# Properties predicted by machine learning for real and hypothetical materials (not simulated directly)

- HgBa₂F₆ (P-3m1, No. 164): ML-r²SCAN D_calc 6.7 g cm⁻³
- AlNaSi₂B₃₁N₃₅ (P1, No. 1), for T = 300 K: ML-r²SCAN coherence contribution to lattice thermal conductivity in percent 2
- strontium sulphate (Cmcm, No. 63): ML-r²SCAN ionic permittivity 4.0
- Pt(C₄H₆O₈)(O₃)₂ (P-1, No. 2): ML-r²SCAN+rVV10 predicted logarithmic volume derivative of the minimum direct bandgap 0.2 eV
- AmCs₂As₄O₁₂ (I-4, No. 82): ML-r²SCAN shifted to the HSE06 gap threshold energy for direct absorption of 10 per micrometer 3.6 eV
- AlMoO₉V₂ (P4/ncc, No. 130): ML-HSE normal-incidence reflectivity from ε_∞ 0.09
- IrSn₄Zn₃Ba₂ (P-4m2, No. 115): ML-r²SCAN Re ε_r at 633 nm wavelength -3
- Zr3Ni4Zn2 (C2/m): ML-r²SCAN absorption cross section per particle volume (C_abs/V) for a small sphere immersed in water, 400 to 700 nm 13 μm²/μm³
- La3Hf3Cr6Ni4Sn2 (R3m): ML-r²SCAN minimum unscreened plasma frequency 0.8 eV
- Sr₂AgIn₂O₈ (C2/m, No. 12): ML-r²SCAN D_calc 5.6 g cm⁻³
- DyRbSe₂ (R-3m, No. 166): ML-r²SCAN+rVV10 m_e* along c 0.6 m₀
- La9Mg2Sc3Pd18 (R3m): ML-r²SCAN absorptive part ε_2 of the interband dielectric function averaged from 800 to 2500 nm 40